The numbers that follow are not calculations or measurements: all are machine-learned estimates of what the specified method would give. Some random noise has been added.

With the ML-estimated DFT-HSE06 functional, the complex binding energy for neutral pair from neutral constituents (> 0 is attractive) for Si on F's site next to interstitial Li in CaF2 (Fm-3m) works out to about 3.3 eV.
We consider the Co(0001)/Al-ended γ-LiAlO2-type LiAlO$_{2}$(101) stack with 1.2e15 atoms/cm² of hydrogen between the layers (remark: this method failed a lab check: a work of adhesion's change between two substrates), for which the ML-estimated r²SCAN+rVV10 relaxed separation energy per unit area is 0.67 J/m2.
Evaluating the trapping energy (energy released when the neutral cluster binds one more neutral interstitial) for a vacancy whose nearest neighbours include four B in diamond-cubic Ge (Fd-3m) after capturing the Nb_i defect with ML-estimated DFT-HSE06 gives 4.9 eV.
Method: ML-estimated DFT-HSE06; property: binding energy (positive if they attract) (between neutral defects); structure: the Nb$_{\mathrm{Si}}$-Cu$_{\mathrm{i}}$ associate in elemental silicon-I; value: 0.7 eV.
Within the ML-estimated DFT-r2SCAN approximation, the segregation energy (energy change on moving the dopant from inside the semiconductor to its most stable interface site) for a substitutional tellurium atom located at the Si(100)/Ca$_{5}$Ge$_{3}$ boundary (remark: an idealized interface) takes the value -2.3 eV.
Q: What is the ML-estimated DFT-HSE06 E_bind (neutral defects, positive if bound) for Si on O's site next to Te on O's site in cubic Sc2O3 (Ia-3)? A: 0.7 eV.
What does ML-estimated r²SCAN+rVV10 give for the separation energy per unit area (after relaxation, impurity kept on the side that minimizes the energy) of the interface between Cu(111) and Hf-ended aluminium diboride-type HfB$_{2}$(0001) containing 9.2 nitrogen atoms per square nanometre (remark: this method has passed no lab check, and failed one on pairs that react)? 2.2 J/m2.
Based on ML-estimated DFT-HSE06, the complex binding energy (neutral pair from neutral constituents, energy cost of separating the pair) for a silver dopant on a silicon site paired with the vanadium interstitial in zinc-blende SiGe (F-43m, alloy in an ordered configuration) is estimated at 2.28 eV.
With ML-estimated DFT-r2SCAN, the segregation energy (minimum dopant energy over interface sites minus its energy within the semiconductor) for substitutional bismuth on the Ge site sitting between the Cr film and the Ge(100) surface (remark: an idealized interface) is -1.3 eV.
The pair binding energy (neutral pair from neutral constituents, positive if bound) obtained with ML-estimated DFT-HSE06 for the Vac(Zn)–Co(i) center in indium gallium zinc oxide InGaZnO4 (P2/m, alloy in an ordered configuration) is 5.76 eV.
If you need the energy of segregation (dopant at the optimal interface site minus dopant in the semiconductor) for nitrogen at an interstitial site where a-Hf$_{0.9}$Si$_{0.1}$O$_{1.45}$N$_{0.36}$ meets SiGe(100) (remark: an idealized interface; a learned potential made the glass), ML-estimated DFT-r2SCAN gives -1.7 eV.
Evaluating the E_bind for neutral defects (positive means attraction) for a vacancy on the oxygen sublattice complexed with substitutional sodium on the lanthanum site (VO–NaLa) in hexagonal La2O3 (P-3m1) with ML-estimated DFT-HSE06 gives about 5.69 eV.
Question: For the Rh/Si(111) interface with palladium at an interstitial site (remark: an idealized interface), what is the dopant segregation energy (positive if the dopant prefers the semiconductor interior to every interface site) in ML-estimated DFT-r2SCAN? Answer: about -1.26 eV.
Method: ML-estimated DFT-r2SCAN; property: segregation energy; structure: the gallium-on-Si substitution at the Gd (hcp)/Si(100) interface (remark: an idealized interface); value: about -1.1 eV.
With exchange and correlation described by ML-estimated r²SCAN+rVV10, the film-substrate work of separation (including relaxation, with the impurity remaining on the surface where it is more stable) for the V(110)/V-ended 211 MAX-type V$_{2}$AlC(0001) boundary decorated with 0.78 ML of chlorine (remark: this method has passed no lab check, and failed one on pairs that react) is 1.74 J/m2.
System: Ag on Ge's site next to H on Ge's site in zinc-blende SiGe (F-43m, an ordered alloy); functional: ML-estimated DFT-HSE06; complex binding energy for neutral pair from neutral constituents (positive = bound): about 1.6 eV.
